Estimated by a model fitted to DFT

| Crystal | Space group | System | Method | Binding energy (positive if they attract) (Be_Hf(-2) + N_i(0) → Be_Hf–N_i(-2)) [eV] |
|---|---|---|---|---|
| HfO<sub>2</sub> (hafnia) | Pca2<sub>1</sub> | nitrogen-beryllium pair (N<sub>i</sub>–Be<sub>Hf</sub>) | ML-HSE | 0.89 |